Machine-learning estimates, not calculations

When the nickel-beryllium pair (Ni$_{i}$–Be$_{i}$) in hexagonal La$_{2}$O$_{3}$ [P-3m1] is calculated with surrogate HSE06, the association energy (neutral defects, positive means attraction) is 0.34 eV.